Properties predicted by machine learning for real and hypothetical materials (not first-principles results):

* Hf3Sn7O20 [#26]: ML-r2SCAN+rVV10 elastic shear modulus 95 GPa
* KLuS2 [#227]: ML-r2SCAN+rVV10 elastic shear modulus 35 GPa
* La2AlWN5 [#12]: ML-r²SCAN elastic shear modulus 52 GPa
* Er3Ru3Ge2P [P-62m]: ML-r²SCAN elastic shear modulus 88 GPa
* Sc2HfCu [P4/mmm]: ML-r²SCAN elastic shear modulus 43 GPa
* ScMnSn [#189]: ML-r²SCAN elastic shear modulus 45 GPa
* Sr2Hf2Zr7Cu4 [#79]: ML-r²SCAN elastic shear modulus 32 GPa
* Y4SnN2Se [#187]: ML-r²SCAN elastic shear modulus 68 GPa
* La2TbAu2As4 [#12]: ML-r²SCAN elastic shear modulus 35 GPa
* Sr4PtO6 [#167]: ML-r2SCAN+rVV10 elastic shear modulus 57 GPa
* Y2Ni3PdP4 [#115]: ML-r²SCAN elastic shear modulus 63 GPa
* Hf3AlN [#221]: ML-r²SCAN elastic shear modulus 41 GPa